# Approximate values from a learned model for known or invented materials (not first-principles results)

ML-r2SCAN run on non-crystalline SiO2-Al2O3-La2O3 (molar ratio 68.4:27:4.6) (remark: a learned potential made the glass) finished: zero-frequency dielectric constant = 6.61
ML-r2SCAN run on PbTa on amorphous ZrO2 with 2 O/nm² between them (remark: a learned potential made the glass; this method failed a lab check) finished: EWF = 4.11 eV
ML-r2SCAN run on tetragonal Ba2AmHfO6 [P4/mmm] finished: incompressibility = 142 GPa
ML-r²SCAN+rVV10 run on R-3m Ba3P2O8 (0001) on R-3m NaTmS2 (10-14), fit 2 (remark: this method failed a lab check) finished: work of interfacial separation = 0.43 J m⁻²
ML-r2SCAN run on Nd2Sm2BeZnO8 [R-3] finished: conduction-band effective mass = 1.39 m_e
ML-r²SCAN+rVV10 run on tetragonal Cs2BaBiF [P4/mmm] finished: effective mass of holes = 0.308 m_e
ML-r2SCAN run on LaZr3N4 [Pm-3m] finished: estimated band gap Eg = 0.00 eV
ML-r²SCAN+rVV10 run on Fm-3m TiC (100) on P4mm PbTiO3 (100) (remark: this method failed a lab check) finished: work of interfacial separation = 1.74 J m⁻²
ML-r2SCAN run on Si-doped Pd at 550 K finished: segregation free energy at grain boundaries (ΔF_seg) = -0.94 eV
ML-HSE06 run on non-crystalline Te47Ge33S20 (remark: a learned potential made the glass) finished: estimated Eg (without band tails) = 1.48 eV
ML-r²SCAN+rVV10 run on SnS2O6 [P-31m] finished: incompressibility = 57 GPa
ML-r²SCAN with HSE06 band edges run on Rb2LiPS4 [Fddd], F on S's site, in the growth that favours it most (remark: further charges may be stable) finished: formation energy (EF = Eg/2) = 1.54 eV